Pa-3 SrN₂O₆(100)/R-3m RbTmS₂(10-14) junction
functional: ML-r2SCAN+rVV10 with HSE06 band edges
remark: 4f levels left out
valence-band edge of SrN₂O₆ above that of RbTmS₂: -3.93 eV